# A fitted model's guesses (not first-principles results)

With ML-r²SCAN, we obtain for PtOs8Cu (0001) [P-62c] a work function of 5.12 eV.